ML-r2SCAN+rVV10 with HSE06 band edges gives O on Se's site in Rb2Se2 (space group P-62m) (remark: further charges may be stable) a donor ionization energy (0/+1) of 1.34 eV.
ML-DD-RSH-CAM predicts that a Sb-on-Ge substitution in chalcopyrite magnesium germanium phosphide (remark: further charges may be stable) has a donor ionization energy (0/+1) of 0.37 eV.